Throughout this document, values are a machine-learned model's estimates of what the named functional would produce, not calculations or measurements. Some random noise has been added.

In the case of interstitial Na at the interface between Ba and Si(001) (remark: an idealized interface), the interfacial segregation energy from estimated r²SCAN is -1.1 eV.
Based on estimated r²SCAN, the energy of segregation (dopant at the optimal interface site minus dopant in the semiconductor) for an interstitial vanadium atom at the interface between YZn and SiGe(001) (remark: an idealized interface) is estimated at -1.9 eV.
Turning to an interface between Ir and Si(111) containing one B atom in an interstitial position (remark: an idealized interface), the estimated r²SCAN interface segregation energy amounts to -3.6 eV.
Entry for the B interstitial at the Sc/SiGe(001) interface (remark: an idealized interface): estimated r²SCAN segregation energy = -3.4 eV.
What does estimated r²SCAN give for the best-site segregation energy (interface minus semiconductor interior) of substitutional As at the buried interface of Hf₂Cu-covered Si(001) (remark: an idealized interface)? about -0.99 eV.
The estimated r²SCAN bulk-to-interface segregation energy for an interstitial Al atom at the interface between Al₀.₆Si₀.₄O₁.₇ and Si(001) (remark: an idealized interface; a learned potential made the glass) is -0.8 eV.
At the estimated r²SCAN level, the interface segregation energy (lowest-energy interface site minus semiconductor bulk site) for a substitutional In atom at the interface of ErSi on Si(110) (remark: an idealized interface) is about -0.4 eV.
In estimated r²SCAN, the interfacial dopant segregation energy associated with the Fe interstitial where ErSi meets Si(110) (remark: an idealized interface) is -2.22 eV.
For a substitutional Mg atom where VRh₃ meets SiGe(001) (remark: an idealized interface), the estimated r²SCAN segregation energy per dopant atom is -1.92 eV.
The entry for the Pt interstitial at the interface between ScGe and SiGe(001) (remark: an idealized interface) records the estimated r²SCAN minimum segregation energy (interface minus semiconductor interior, at the most favourable site) as about -1.43 eV.
The estimated r²SCAN bulk-to-interface segregation energy for the Sc (hcp)/SiGe(001) heterointerface hosting the Pd_i defect (remark: an idealized interface) is about -0.9 eV.
In this work, the minimum segregation energy (interface minus semiconductor interior, at the most favourable site) for the Nb interstitial at the interface that Ge(111) forms with Pd₂Si (remark: an idealized interface) at the estimated r²SCAN level is -2.94 eV.
Note on a single vanadium interstitial placed at the Ru-on-Ge(111) interface (remark: an idealized interface): segregation energy (negative when the best interface site is more stable than a site inside the semiconductor) with estimated r²SCAN is -2.41 eV.
Entry for interstitial F placed at the Pt-on-Ge(111) interface (remark: an idealized interface): estimated r²SCAN segregation energy (final minus initial energy as the dopant leaves the semiconductor interior for the best interface site) = -0.7 eV.
System: one Mg atom in place of a host Ge atom in the interfacial region of Hf₂Au (relaxed from COD 1510176)/Ge(110) (remark: an idealized interface); functional: estimated r²SCAN; segregation energy per atom (most stable interface position minus a position inside the semiconductor): about -1.98 eV.
Next is the Cu_i defect in the interfacial region of La₀.₆Al₀.₄O₁.₅/Ge(001) (remark: an idealized interface; a learned potential made the glass), where estimated r²SCAN puts the segregation energy (best interface site versus semiconductor bulk, negative values favour pile-up) at -0.9 eV.
